ML estimates for real and hypothetical materials (not first-principles results).

formula & space group & theory & interband ε2 (1.25 eV) \\
\hline
YPd4As2 & P42/mnm & ML-r²SCAN & 28 \\
Ca2IrCuTi & Imm2 & ML-r²SCAN & 22 \\
Ag3Ti2Sb3 & P6_3/mcm & ML-r²SCAN & 25 \\
SrPt3Al2 & P6/mmm & ML-r²SCAN & 25 \\
TiRhRuIr & F-43m & ML-r²SCAN & 40 \\
SrSc3 & Immm & ML-r2SCAN+rVV10 & 25 \\
HfZrIrAg & P3m1 & ML-r²SCAN & 27 \\
VNiZn & P-62m & ML-r²SCAN & 41 \\
Sr2Rh3GaSb4 & P-4m2 & ML-r²SCAN & 19 \\
Ba2MnPd3In4 & P-4m2 & ML-r²SCAN & 26 \\
CaAg2Ga2 & P4/nmm & ML-r²SCAN & 23 \\
VCoGa2 & P4/mmm & ML-r²SCAN & 31 \\
Sc8Au2Si3N3 & P-3m1 & ML-r²SCAN & 25 \\
TaRh2Pt & P4/mmm & ML-r²SCAN & 28 \\
Ni5Mo & Amm2 & ML-r²SCAN & 53 \\
Mg5Ag2Ga5 & C2/m & ML-r²SCAN & 35 \\
TiHfSnC & P-3m1 & ML-r²SCAN & 20 \\
Zr12Ag6Ga & Im-3 & ML-r²SCAN & 38 \\
Y2Sc4Cu2As4P3 & P4/mmm & ML-r²SCAN & 11 \\
ZrPtAu & I4mm & ML-r²SCAN & 9 \\
LaMg5 & F-43m & ML-r²SCAN & 44 \\
ScAgGa & C2/m & ML-r²SCAN & 25 \\
Sc2VGe6 & C222 & ML-r²SCAN & 38 \\
BaSrCuAs2Si & Fmmm & ML-r²SCAN & 7 \\
La4Cu3In & Pmm2 & ML-r²SCAN & 30 \\
Hf6NiP2 & P-62m & ML-r2SCAN+rVV10 & 27 \\
LuNi4P2 & P4_2/mnm & ML-r²SCAN & 25 \\
In7PtGe2 & P3m1 & ML-r²SCAN & 49 \\
CaP2Sn & Pmmn & ML-r²SCAN & 7 \\
LaCa3Mg8 & R3m & ML-r²SCAN & 27 \\
Mg3HgGa3Ge2 & P-62m & ML-r²SCAN & 36 \\
Hf3CuO & Cmcm & ML-r²SCAN & 22 \\